Rough figures, taken from calculations and perturbed at random

| Compound | System | Method | Remark | Result |
|---|---|---|---|---|
| wurtzite aluminum nitride | O_N–Zr_Al | approximate DFT-HSE06 | - | (+2/+1) thermodynamic transition level above the valence band edge 3.52 eV |
| bixbyite indium oxide | Si_In–Zr_In | approximate DFT-HSE06 | - | pairing energy (positive means attraction) for neutral pair from neutral constituents -0.28 eV |
| low quartz (silica) | Ge_Si–Ge_Si | approximate DFT-HSE06 | Ge_Si–Ge_Si(-2) has rearranged away from the named sites; some electrons of Ge_Si–Ge_Si(-2) may be the host's own; the host may rearrange around Ge_Si–Ge_Si(-2) | (0/-2) thermodynamic transition level above the valence band edge 7.08 eV |
| ferroelectric orthorhombic hafnium oxide | Sc_Hf–H_i | approximate DFT-HSE06 | - | pairing energy (positive means attraction) for EF at midgap 0.61 eV |